Approximate values from a learned model for known or invented materials (not first-principles results)

ML-DFT (r2SCAN) predicts that YGaGeO5 (Pbam, No. 55) (temperature: 300 K) has a median mean free path of heat carriers of 55 nm.
ML-DFT (r2SCAN) gives KCu7S4 (P1, No. 1) (temperature: 300 K) a median mean free path of heat carriers of 6.7 nm.
ML-DFT (r2SCAN) predicts that BaSO4 (I41/a, No. 88) (temperature: 300 K) has a median mean free path of heat carriers of 6.7 nm.
ML-DFT (r2SCAN) predicts that Cs3IrH6 (Fm-3m, No. 225) (temperature: 300 K) has a median mean free path of heat carriers of 14.8 nm.
ML-DFT (r2SCAN) predicts that BiAuS (P213, No. 198) (temperature: 300 K) has a median mean free path of heat carriers of 22.8 nm.
ML-r2SCAN+rVV10 gives Ca2GaSbSe5 (Cmc21) (at 300 K) a median mean free path of heat carriers of 7.1 nm.
ML-r2SCAN+U predicts that Ta3OF5 (C2/m, No. 12) (temperature: 300 K) has a median mean free path of heat carriers of 45 nm.
ML-DFT (r2SCAN) predicts that Na2BeLa2O5 (C2/c, No. 15) (temperature: 300 K) has a median mean free path of heat carriers of 8.7 nm.
ML-DFT (r2SCAN) predicts that Cs2K4CdP2Te (R-3m, No. 166) (temperature: 300 K) has a median mean free path of heat carriers of 12.5 nm.
ML-DFT (r2SCAN) gives Eu2BrClF2 (P4mm, No. 99) (temperature: 300 K) a median mean free path of heat carriers of 12.0 nm.
ML-r2SCAN+U predicts that Te3As2P4Se14S7 (P-1) (at 300 K) has a median mean free path of heat carriers of 15.7 nm.
ML-r2SCAN+U predicts that ScGaB2O6 (R3, No. 146) (temperature: 300 K) has a median mean free path of heat carriers of 34.4 nm.